Surrogate-model predictions

P63/mmc Ti(10-11) on R-3m TlBiS2(01-12) / ML-estimated r2SCAN+rVV10 (remark: this method failed a lab check: work of separation) / interfacial work of separation 2.93 J m⁻²
PrCd(110)/HfSi(110) stack / ML-estimated r2SCAN+rVV10 / interfacial work of separation 2.36 J m⁻²
Mg(0001)/KO(111) stack / ML-estimated r2SCAN+rVV10 (remark: this method failed a lab check: work of separation) / interfacial work of separation 0.26 J m⁻²
LaRh(010)/Sr$_{3}$Ti$_{2}$O$_{7}$(001) stack / ML-estimated r2SCAN+rVV10 (remark: this method failed a lab check: work of separation) / interfacial work of separation 1.72 J m⁻²
Ia-3 Gd2O3(110) on P21/m ZrSe3(001) / ML-estimated r2SCAN+rVV10 / interfacial work of separation 1.04 J m⁻²
TaAs$_{2}$(20$\bar{1}$)/Mo$_{3}$Ga(110) stack / ML-estimated r2SCAN+rVV10 / interfacial work of separation 3.44 J m⁻²
SrO(110) covered by Pd(001) / ML-estimated r2SCAN+rVV10 (remark: this method failed a lab check: a work of adhesion's change between two substrates) / interfacial work of separation 1.57 J m⁻²
Fm-3m HoN(100) on R-3m NaLuS2(10-14) / ML-estimated r2SCAN+rVV10 / interfacial work of separation 0.83 J m⁻²
F-43m CdTe(110) on F-43m VFeSb(110) / ML-estimated r2SCAN+rVV10 / interfacial work of separation 1.28 J m⁻²
TiO$_{2}$(110) (P4$_{2}$/mnm)/Na$_{3}$OCl(110) stack / ML-estimated r2SCAN+rVV10 / interfacial work of separation 0.68 J m⁻²
Ti$_{3}$InN(100)/NiAl(111) stack / ML-estimated r2SCAN+rVV10 / interfacial work of separation 3.44 J m⁻²
ZrSi(010)/Cu$_{2}$ZnSnSe$_{4}$(100) stack / ML-estimated r2SCAN+rVV10 (remark: this method failed a lab check: work of separation) / interfacial work of separation 1.41 J m⁻²
Fm-3m Cu(100) on I41/a SrMoO4(001) / ML-estimated r2SCAN+rVV10 (remark: this method failed a lab check: work of separation) / interfacial work of separation 0.68 J m⁻²
LaMg$_{3}$(111)/Sc$_{2}$Si$_{2}$O$_{7}$(110) stack / ML-estimated r2SCAN+rVV10 (remark: this method failed a lab check: work of separation) / interfacial work of separation 1.07 J m⁻²
NbB$_{2}$(0001)/tetragonal YSi$_{2}$(001) stack / ML-estimated r2SCAN+rVV10 / interfacial work of separation 4.35 J m⁻²
RuSi(100)/KPrTe$_{2}$(10$\bar{1}$4) stack / ML-estimated r2SCAN+rVV10 / interfacial work of separation 1.43 J m⁻²